| compound | space group | case | functional | remark | result |
|---|---|---|---|---|---|
| TaRuRhAl | #162 | - | ML-DFT-r2SCAN | - | B_0 244 GPa |
| GdAlH6 | #166 | - | ML-DFT-HSE06 | - | estimated band gap 3.00 eV |
| Cs2NaAsS4 | C2/m | Na on S's site | ML-DD-RSH-CAM | further charges may be stable | (+/0) charge transition level above the VBM 2.82 eV |
| SrTiWO6 | #163 | - | ML-DFT-r2SCAN | - | formation energy per atom -3.00 eV/atom |
| Y2Al3Ag | #20 | - | ML-DFT-PBEsol | - | B_0 81 GPa |
| LaAlO3/YLuO3 on PbZr0.5Sn0.5O3(001) | - | - | an ML model of a dielectric-dependent hybrid + SOC | this method failed a lab check | ΔE_v (LaAlO3 relative to YLuO3) -0.15 eV |
| Rb2ZnO2 | #60 | neutral V(Rb) center, rubidium-rich environment | ML-DFT-r2SCAN | - | E_f 2.79 eV |
| As4Te3Se3 | P3112 | - | ML-DD-RSH-CAM with spin-orbit coupling | - | estimated band gap 0.62 eV |
| Fe (110) on K-terminated KMgF3 (001) (cubic perovskite structure) | - | - | ML-r²SCAN+rVV10 | this method failed a lab check | work of separation 0.35 J/m^2 |
| amorphous Y48Ge30Sn12Mg10 oxide | - | - | ML-DFT-r2SCAN | a learned potential made the glass | static relative permittivity ε_r 14.4 |
| zirconium-selenium-sulfur glass (12 at.% Zr, 72 at.% Se and 16 at.% S) | - | - | ML-r²SCAN+rVV10 | a learned potential made the glass | formation energy relative to the pure elements -0.25 eV/atom |
| Lu2O2Te | #139 | - | ML-DFT-HSE06 | - | ε_∞ 6.38 |
| La8PtGe3Te4 | #166 | - | ML-r²SCAN+rVV10 | - | estimated band gap 0.00 eV |
| Na2Sc2CO2 | R-3m | - | ML-DFT-PBEsol | - | B_0 91 GPa |
| Dy3GaSn5MoIr7 | Cm | - | ML-r²SCAN+rVV10 | - | elastic shear modulus 58 GPa |
| Sb-doped Cu at 750 K | - | - | ML-DFT-r2SCAN | - | free energy of grain boundary segregation -0.71 eV |
| Ti (0001) on BaSO4 (100) (baryte structure) | - | - | ML-r²SCAN+rVV10 with HSE06 band edges | - | φ_Bn 2.42 eV |
| CdSnAs2 (110) with a ThTe (100) overlayer | - | - | ML-r²SCAN+rVV10 | this method failed a lab check | work of separation 2.72 J/m^2 |
| MgTeO4 | #63 | V(Mg) center | ML-DFT-HSE06 | further charges may be stable | (0/−) charge transition level above the VBM 1.31 eV |
| As2O5 | Fdd2 | (010) surface, from the bulk band edges | ML-DFT-HSE06 | - | ionisation energy 11.24 eV |
| Sm3MnAlS7 | P63 | neutral Sm vacancy, Sm-rich | ML-DFT-r2SCAN | - | E_f 8.04 eV |
| ZrNiGe | P63mc | (10-10) surface | ML-DFT-r2SCAN | - | surface energy per unit area 2.28 J/m^2 |
| double-layer ZrTeSe | - | - | ML-r²SCAN+rVV10 | this method failed a lab check | work of separation 0.295 J/m^2 |
| Zr3Ni2Zn4 | #12 | - | ML-DFT-r2SCAN | - | formation energy per atom -0.35 eV/atom |